* lanthanum (P6₃/mmc), single magnesium impurity atom: ML-r2SCAN meta-GGA heat of solution from its element -0.10 eV
* LaYRe₈B₈ (P-6m2): ML-r2SCAN meta-GGA predicted band gap 0.00 eV
* KAgTiH₆ (P321): ML-r2SCAN meta-GGA electronic permittivity by r2SCAN 5.33
* Be2Si2AsP3 (C2), Al on Be's site: ML-r²SCAN with HSE06 band edges (remark: further charges may be stable) transition level above valence band (+1/0) 1.63 eV
* In₆Sn₈S₁₉(111) (P1): ML-r2SCAN meta-GGA surface energy 0.22 J/m²
* Ca₅Zr₂AlSb₂ (I4mm): ML-r2SCAN meta-GGA plasma frequency 1.98 eV
* C₂₆H₂₉HgNO₃ (P1): ML-r²SCAN+rVV10 energy of formation -0.10 eV per atom
* I-42d CdSiAs2(101) on Fm-3m ZrB12(100): ML-r²SCAN+rVV10 (remark: this method failed a lab check) work of separation 1.56 J/m²
* a-As₅₀Sb₂₃S₂₇ (at.%): ML-r²SCAN+D3 (remark: a learned potential made the glass) formation energy 0.02 eV/atom
* TaO₂(100) [P4₂/mnm] contact on ZrCl₂(0001) [R3m], lattice match 2: ML-r²SCAN+rVV10 with HSE06 band edges (remark: this method failed a lab check) electron barrier 1.13 eV
* PtAsS (P2₁3): ML-HSE06 hybrid DFT predicted band gap 0.00 eV
* Ga₂Se₃(010) [Cc] covered by InOF(011) [Fddd]: ML-r²SCAN+rVV10 (remark: this method failed a lab check) work of separation 0.83 J/m²